These calculated values have been blurred a little, so none is exact

1. ferroelectric orthorhombic HfO2, complex of a vacancy left by a missing O atom and a vacancy on the O sublattice at nearest-neighbour separation: approximate HSE06 charge transition level (+4/+2) below the conduction band minimum 2.38 eV